TaWC (P31m, #157) by ML-r2SCAN meta-GGA → width of hyperbolic range 0.000 eV
PaNi2Cu (R-3m, #166) by ML-r2SCAN meta-GGA → width of hyperbolic range 0.000 eV
BaPdZnAs2 (I-4m2, #119) by ML-r2SCAN meta-GGA → width of hyperbolic range 0.000 eV
Y4GaTe2S (P2/m, #10) by ML-r2SCAN meta-GGA → width of hyperbolic range 0.000 eV
Sr6La9Mn3V2 (P212121, #19) by ML-r2SCAN meta-GGA → width of hyperbolic range 0.000 eV
Y2Pt3GaSi4 (P-4m2) by ML-r2SCAN meta-GGA → width of hyperbolic range 0.000 eV
Sr2Ag4Ni3Al (P-4m2) by ML-r2SCAN meta-GGA → width of hyperbolic range 0.000 eV
Ca2La2NbNi5Sb3 (F222) by ML-r2SCAN meta-GGA → width of hyperbolic range 0.000 eV
Ca2Al18Zn9InIr6 (Ima2, #46) by ML-r2SCAN meta-GGA → width of hyperbolic range 0.000 eV
Ni4Rh4Ga (I4/mmm, #139) by ML-r2SCAN meta-GGA → width of hyperbolic range 0.000 eV
ZnCoSi (P4/nmm) by ML-r2SCAN meta-GGA → width of hyperbolic range 0.000 eV
Fe2RhMg6 (C2/m, #12) by ML-r2SCAN meta-GGA → width of hyperbolic range 0.000 eV
Ba4AgPd4Au (Immm, #71) by ML-r2SCAN meta-GGA → width of hyperbolic range 0.000 eV
Ba2PtGa3 (P-3m1, #164) by ML-r2SCAN meta-GGA → width of hyperbolic range 0.000 eV
Ca2ScIr4Ge3 (P-4m2, #115) by ML-r2SCAN meta-GGA → width of hyperbolic range 0.000 eV
Hf3S4P4 (Immm) by ML-r2SCAN meta-GGA → width of hyperbolic range 0.378 eV
HfZrNi5P2Pd5 (Fdd2, #43) by ML-r2SCAN meta-GGA → width of hyperbolic range 0.000 eV
Ca9Bi3C2 (P-3m1, #164) by ML-r2SCAN+rVV10 → width of hyperbolic range 0.000 eV
Li4LaP2 (R-3m, #166) by ML-r2SCAN meta-GGA → width of hyperbolic range 0.380 eV
Cu4ScAl5 (P4/mmm) by ML-r2SCAN meta-GGA → width of hyperbolic range 0.000 eV
TaKCAs2 (P3m1, #156) by ML-r2SCAN+rVV10 → width of hyperbolic range 0.241 eV
ScZnAl3 (I4mm) by ML-r2SCAN meta-GGA → width of hyperbolic range 0.000 eV
Ta3Ag5 (P4/mmm, #123) by ML-r2SCAN meta-GGA → width of hyperbolic range 0.000 eV
Ir2NiSn (Amm2, #38) by ML-r2SCAN meta-GGA → width of hyperbolic range 0.000 eV
ZrTi14Ga2Ge2S (Cmmm) by ML-r2SCAN meta-GGA → width of hyperbolic range 0.000 eV
La13Mg2Ga10Si5Sn (I-4, #82) by ML-r2SCAN meta-GGA → width of hyperbolic range 0.000 eV
IrVO5 (C2/c, #15) by ML-r2SCAN+U → width of hyperbolic range 0.083 eV
Tb2Ni2Ga (Cmmm, #65) by ML-r2SCAN meta-GGA → width of hyperbolic range 0.000 eV
BaCaGa2N2 (P4mm, #99) by ML-r2SCAN meta-GGA → width of hyperbolic range 0.502 eV
K6InAs2 (R-3m, #166) by ML-r2SCAN+rVV10 → width of hyperbolic range 0.149 eV
LaYFe2Ge2 (P-3m1, #164) by ML-r2SCAN meta-GGA → width of hyperbolic range 0.000 eV
Ca2Rh3ZrZn4 (P-4m2, #115) by ML-r2SCAN meta-GGA → width of hyperbolic range 0.000 eV